A fitted model's guesses for possibly hypothetical materials

## Zr2Rh on Ga2AsSb(001)
ML-DFT-r2SCAN results
interface energy E_int: -0.35 J m⁻²

## FrCsHfMgF8 (Cc, No. 9)
ML-DFT-HSE06 results
predicted band gap Eg: 8.59 eV

## Ga2SnO4 (Ama2), (100) surface
ML-DFT-r2SCAN results
VBM depth below vacuum: 6.52 eV

## Nd2O2(SeO4) (C2/c, No. 15), (310)-oriented surface
ML-r2SCAN+rVV10 results
remark: 4f levels left out
VBM depth below vacuum: 6.79 eV

## NaY3Lu3Sn2N9(11-20) surface (R3m, No. 160)
ML-DFT-r2SCAN results
surface energy σ: 1.76 J m⁻²

## R-3m KLaTe2(0001) on Pm-3m BaSnO3(100)
ML-r2SCAN+rVV10 results
remark: this method failed a lab check
separation work: 0.62 J m⁻²

## Ni2Ge/ZnTe(110)
ML-DFT-r2SCAN results
interface energy E_int: 1.21 J m⁻²

## lanthanum cobalt manganese oxide (La5CoMn3O16) (P-1, No. 2)
ML-r2SCAN+U results
bulk modulus B0: 162 GPa

## Bi4Ge3O12(110)/KLuS2(0001) stack
ML-r2SCAN+rVV10 results
remark: this method failed a lab check
separation work: 0.75 J m⁻²

## sodium platinum oxide (Na2PtO2) (Immm, No. 71), (011)-oriented surface
ML-DFT-r2SCAN results
surface energy σ: 0.62 J m⁻²

## vanadium nitride (V4N) (P3121, No. 152)
ML-optB86b-vdW results
E_form: -0.62 eV/atom

## Ca-Er-Ir compound CaErIr2 (P4/mmm, No. 123), (111)-oriented surface
ML-DFT-r2SCAN results
surface energy σ: 1.49 J m⁻²

## Li2HgTe2 (Ibam)
ML-r2SCAN+rVV10 results
remark: without LO-TO splitting
ω_max(Γ): 308 1/cm

## AlCrCu3Ge4Ru3 (P-6m2, No. 187)
ML-DFT-PBEsol results
electrical resistivity at 300 K: 50 μΩ·cm

## LiSr2CuAs2 (P-6m2)
ML-DFT-r2SCAN results
effective mass of electrons: 0.63 m_e

## CuGa2/BAs(001)
ML-DFT-r2SCAN results
interface energy E_int: 0.68 J m⁻²

## BAs (F-43m), C on As's site
ML-r2SCAN with HSE06 band edges results
remark: further charges may be stable
(-/0) acceptor level above the valence band: 0.04 eV

## InxGa1−xAs (x = 0.5625)/InxGa1−xAs (x = 0.6875) interface, (110) orientation, at the in-plane lattice constant of InP
ML-HSE06 with spin–orbit coupling results
remark: this method failed a lab check
electron barrier from In0.5625Ga0.4375As into In0.6875Ga0.3125As: -0.05 eV

## Sb (R-3m), dilute Pd solute
ML-r2SCAN+rVV10 results
solution energy referenced to the solute's elemental chemical potential: 0.13 eV

## rhodium phosphide (Rh3P) (Pm-3m, No. 221)
ML-DFT-r2SCAN results
shear modulus μ: 115 GPa

## MgMoN2 (P63/mmc)
ML-r2SCAN, without spin-orbit coupling, over all directions results
effective mass of electrons: 0.67 m_e

## gallium chloride (GaCl2) (Pnna, No. 52)
ML-r2SCAN+rVV10 results
effective mass of holes: 2.92 m_e

## melt-quenched amorphous Ge28Sb41Se31 (at.%)
ML-r2SCAN with HSE06's shift results
remark: a learned potential made the glass; this method failed a lab check
predicted E_Tauc: 0.36 eV

## Cs2MgTi2Ga2S13 (P21)
ML-r2SCAN+rVV10 results
effective mass of holes: 3.5 m_e